Estimated by a model fitted to DFT

When one I atom in place of a host O atom paired with a single Ga interstitial at nearest-neighbour distance in InGaZnO4 in P2/m (an ordered alloy) is calculated with surrogate HSE06, the binding energy of the complex formed via I_O(+1) + Ga_i(+1) + e⁻ → I_O–Ga_i(+1) is -0.3 eV.